Machine-learning estimates, not calculations

## diamond cubic Si [Fd-3m], interstitial Fe next to interstitial Ni
ML-predicted HSE results
binding energy Eb for (Fe_{i}-Ni_{i})^0 from Fe_{i}^0 + Ni_{i}^0 (positive means attraction): 0.18 eV

## wurtzite gallium nitride [P6_3mc], pair made of a H interstitial and a Li interstitial (H_{i}–Li_{i})
ML-HSE results
binding energy Eb for neutral pair from neutral constituents (positive means attraction): 1.75 eV

## magnesium oxide [Fm-3m], pair made of a Zn atom occupying a Mg lattice site and a K interstitial (Zn_{Mg}–K_{i})
ML-estimated HSE results
binding energy Eb for (Zn_{Mg}-K_{i})^- from Zn_{Mg}^- + K_{i}^+ + e⁻ (positive means attraction): 0.96 eV

## HfZrO4 [Pc], La on Hf's site next to a vacancy of Hf, an ordered alloy
ML-HSE results
binding energy Eb for (La_{Hf}-V_{Hf})^- from La_{Hf}^- + V_{Hf}^0 (positive means attraction): 0.86 eV

## ferroelectric orthorhombic hafnium oxide, pair made of a Ca atom occupying a Hf lattice site and a N interstitial (Ca_{Hf}–N_{i})
ML-estimated HSE results
binding energy Eb for Fermi level at the host's own trapped hole's level (positive means attraction): 0.06 eV

## zinc-blende silicon carbide, pair made of an Y atom occupying a C lattice site and a Si vacancy (Y_{C}–V_{Si})
ML-estimated HSE results
binding energy Eb for (Y_{C}-V_{Si})^+ from Y_{C}^+ + V_{Si}^0 (positive means attraction): 5.46 eV

## zinc-blende SiGe, pair made of a C interstitial and a H interstitial (C_{i}–H_{i}), an ordered alloy
ML-estimated HSE results
binding energy Eb for (C_{i}-H_{i})^+ from C_{i}^0 + H_{i}^+ (positive means attraction): 1.49 eV

## bromellite (beryllium oxide), pair made of a Ni atom occupying a Be lattice site and a Si atom occupying a Be lattice site (Ni_{Be}–Si_{Be})
estimated HSE results
binding energy Eb for (Ni_{Be}-Si_{Be})^4- from Ni_{Be}^2- + Si_{Be}^2- (positive means attraction): -0.05 eV